| Crystal | Symmetry | Theory | Result |
|---|---|---|---|
| Ca2ZnS3 | Pnma | ML-r2SCAN | equivalent Debye temperature for the first phonon frequency moment 372 K |
| cobalt dioxide | Pnnm, #58 | ML-r2SCAN | ħω_p (max) 1.00 eV |
| O2 Te5 Y5 | C2/m, #12 | ML-r2SCAN+rVV10 | interband contribution to ε2 at 3 eV 6.25 |
| Au10 In3 Y9 | P6322, #182 | ML-r2SCAN | interband contribution to ε2 at 0.75 eV 51 |